Predictions of a model fitted to DFT for known or invented materials (not calculations):

We ran ML-r²SCAN on InGa5Cu6Ni6 intermetallic (R-3, #148) and found that its elastic modulus (E) is 143 GPa.

We ran ML-r²SCAN on Ga3KP2Po2 (P-4m2, #115) and found that its polaron mass for electrons is 0.110 m₀.

When Mn2Zn5 (C2/c) is calculated with ML-r²SCAN, the average volume per atom is 14.2 Å^3/atom.

We ran ML-r²SCAN on ScCuAl2 intermetallic (Fm-3m, #225) and found that its L* is 78.6.